Crystal; Symmetry; Case; Functional; Remark; Result
cubic ScPt(111)/rock-salt MgO(100) contact; -; -; ML-r²SCAN+rVV10 with HSE06 band edges; this method failed a lab check; n-type barrier height 2.7 eV
Ta3Sb on amorphous Al2O3 with 2 O/nm² between them; -; -; ML-r²SCAN; a learned potential made the glass; unrelaxed work of adhesion 1.6 J/m²
MoHfLi2O6; No. 146; -; ML-r²SCAN; -; ΔE_f -2.7 eV atom⁻¹
In2NiSr; No. 63; (001) face; ML-r²SCAN; -; work function Φ 3.8 eV
RaLi2Se2; No. 139; -; ML-r²SCAN; -; G-modulus 23 GPa
NaTbBi2S6; P-1; (010) surface, from the bulk band edges; ML-r²SCAN; 4f levels left out; E_vac − E_VBM 5.3 eV
Nd3LaLi4O8; No. 230; -; ML-r²SCAN; without LO-TO splitting; highest optical phonon frequency at Γ 615 cm-1
Nb4TaSi3; No. 140; (101) face; ML-r²SCAN; -; surface formation energy 2.5 J/m²
CdAgCs2F6; No. 20; -; ML-PBEsol+U; -; static ε_r 9
Ga3In5Tl3NiCs8; No. 148; -; ML-r²SCAN+rVV10; -; ΔE_f -0.2 eV atom⁻¹
P63/mmc Ru(10-10) on R-3c InF3(10-14); -; -; ML-r²SCAN+rVV10 with HSE06 band edges; this method failed a lab check; n-type barrier height 1.5 eV
largely disordered LaPt on amorphous HfO2 with 4.5 O/nm² between them; -; -; ML-r²SCAN; "a learned potential made the glass; this method failed a lab check"; effective work function (EWF) 3.6 eV
WMg2O5; No. 15; (10-2) face; ML-r²SCAN; -; surface formation energy 1.0 J/m²
a-Ta0.9Al0.1O2.4/GaAs; -; -; ML-r²SCAN with hybrid band edges; "a learned potential made the glass; this method failed a lab check"; conduction band offset (Ta0.9Al0.1O2.4 relative to GaAs) 1.2 eV
monoclinic TaSb2(10-1) deposited on orthorhombic NaAlF4(010); -; -; ML-r²SCAN+rVV10; this method failed a lab check; work of separation 0.2 J/m²
Al3Cr on amorphous HfSiO4; -; -; ML-r²SCAN; a learned potential made the glass; unrelaxed work of adhesion 1.0 J/m²
Cr3Zn2Al; P4/mmm; -; ML-r²SCAN; -; K_0 102 GPa
LaGa2 in contact with In2AsP(001); -; -; ML-r²SCAN with HSE06 band edges; this method failed a lab check; n-type barrier height -0.3 eV
Pd6TiMg; No. 123; Ti–Pd exchange defect, charge: 0; ML-r²SCAN; -; energy cost of swapping two nearby atoms 0.9 eV
PtCaB3; No. 107; -; ML-r²SCAN; -; bulk resistivity at room temperature 28 μΩ cm
SnZn15S16; No. 156; -; ML-r²SCAN; -; isotope-pure κ_ph at room temperature, averaged over directions (BTE, r2SCAN) 8 W m⁻¹ K⁻¹
Bi4SnSb2Te8S2; No. 2; -; ML-GW (G₀W₀@r²SCAN); -; predicted bandgap energy 0.7 eV
PbSnO3/Ba0.5Pb0.5Zr0.5Sn0.5O3 on BiScO3(001); -; -; an ML model of a dielectric-dependent hybrid + SOC; this method failed a lab check; conduction band offset of Ba0.5Pb0.5Zr0.5Sn0.5O3 with respect to PbSnO3 1.1 eV
MoTi/a-HfSiO4 stack, interfacial oxygen 2 nm⁻²; -; -; ML-r²SCAN; a learned potential made the glass; unrelaxed work of adhesion 2.4 J/m²